These calculated values have been blurred a little, so none is exact.

The value we adopt for the approximate HSE06 hybrid DFT complex binding energy for neutral defects (positive means attraction) of oxygen at the nitrogen position neighboring zirconium at the aluminum position in AlN (aluminium nitride) is 1.13 eV.
The predicted complex binding energy for neutral defects (positive means attraction) for fluorine at the oxygen position neighboring a hydrogen interstitial in tetragonal strontium titanium oxide (remark: sensitive to the host's soft mode; the perfect host can distort, which the reference lacks), using approximate HSE06 hybrid DFT, is -0.23 eV.
With the approximate HSE06 hybrid DFT functional, the complex binding energy for neutral defects (positive means attraction) for an antimony substitutional neighboring a tin substitutional in Si (elemental silicon) works out to 0.4 eV.
Within the approximate HSE06 hybrid DFT approximation, the complex binding energy for neutral defects (positive means attraction) for a tin divacancy in α-stannous oxide (P4/nmm) (remark: the host may rearrange around v_Sn–v_Sn(-2)) takes the value 0.3 eV.
Applied to chlorine at the tellurium position neighboring a hydrogen interstitial in ZnTe (zinc telluride), approximate HSE06 hybrid DFT gives the complex binding energy for neutral defects (positive means attraction) as 2.8 eV.
[approximate HSE06 hybrid DFT] The complex binding energy for neutral defects (positive means attraction) for oxygen at the phosphorus position neighboring selenium at the phosphorus position in InP (indium(III) phosphide) (remark: the host may rearrange around O_P–Se_P(0)) is -0.3 eV.
With exchange and correlation described by approximate HSE06 hybrid DFT, the complex binding energy for neutral defects (positive means attraction) for a boron substitutional neighboring a boron substitutional in diamond (carbon) is about 1.64 eV.
In this work, the complex binding energy for neutral defects (positive means attraction) for lithium at the zinc position neighboring magnesium at the zinc position in InGaZnO4 (indium gallium zinc oxide) (P2/m, an ordered alloy) at the approximate HSE06 hybrid DFT level is 0.06 eV.
As for boron at the gallium position neighboring germanium at the gallium position in GaN (gallium(III) nitride), the complex binding energy for neutral defects (positive means attraction) with approximate HSE06 hybrid DFT comes out at about 0.49 eV.
For magnesium at the silicon position neighboring a fluorine interstitial in 4H-carborundum, we find the approximate HSE06 hybrid DFT complex binding energy for neutral defects (positive means attraction) to be about 3.2 eV.
In the case of phosphorus at the silicon position neighboring a hydrogen interstitial in zincblende carborundum, the complex binding energy for neutral defects (positive means attraction) from approximate HSE06 hybrid DFT is 1.20 eV.
The entry for nitrogen at the oxygen position neighboring an oxygen vacancy defect in m-zirconium oxide records the approximate HSE06 hybrid DFT complex binding energy for neutral defects (positive means attraction) as 3.2 eV.
Density functional theory with approximate HSE06 hybrid DFT puts the complex binding energy for neutral defects (positive means attraction) for aluminum at the yttrium position neighboring silicon at the yttrium position in bixbyite yttrium(III) oxide at about 0.38 eV.
When antisite nitrogen on the boron sublattice neighboring antisite nitrogen on the boron sublattice in h-boron nitride (P63/mmc) is treated with approximate HSE06 hybrid DFT, the complex binding energy for neutral defects (positive means attraction) is -0.06 eV.
The short answer is that the approximate HSE06 hybrid DFT complex binding energy for neutral defects (positive means attraction) for magnesium at the hafnium position neighboring silicon at the hafnium position in ordered Hf0.5Zr0.5O2 (Pc, an ordered alloy) (remark: the host may rearrange around Mg_Hf–Si_Hf(0); the host may rearrange around Mg_Hf(0)) is about 2.23 eV.
Entry for Se on As's site next to Sn on Ga's site in zinc-blende GaAs (F-43m): approximate HSE06 hybrid DFT complex binding energy for neutral defects (positive means attraction) = -0.6 eV.
The approximate HSE06 hybrid DFT functional places the complex binding energy for neutral defects (positive means attraction) for C on O's site next to In on Hf's site in monoclinic HfO2 (P21/c) at 3.08 eV.
Going by approximate HSE06 hybrid DFT, the complex binding energy for neutral defects (positive means attraction) for Be on Ga's site next to C on As's site in zinc-blende GaAs (F-43m) should be -1.11 eV.
